## germanium(IV) sulfide (space group I41/acd), germanium-site cerium
ML-HSE results
remark: further charges may be stable
charge-state transition level (0/-1) referenced to the VBM: 2.3 eV

## BaO (space group Fm-3m), Fe on Ba's site
ML-HSE results
remark: further charges may be stable
charge-state transition level (0/-1) referenced to the VBM: 3.1 eV

## Cd5TeS4 (space group I-4m2), tellurium-site nitrogen
ML-HSE results
remark: further charges may be stable
charge-state transition level (0/-1) referenced to the VBM: 0.2 eV

## molybdenum sulfide selenide (space group P-6m2), molybdenum-site promethium
ML-HSE results
remark: further charges may be stable; 4f levels left out
charge-state transition level (0/-1) referenced to the VBM: 0.2 eV